# A fitted model's guesses (not first-principles results)

ML-DFT (r2SCAN) predicts that Ta4SeMn in P4/mmm has a G of 61 GPa.